# Machine-learning estimates for materials that may not exist

ML-r2SCAN+rVV10 predicts that TiAl(101) bonded to WSi2(110) (remark: this method failed a lab check) has an interface separation energy of 3.9 J m⁻².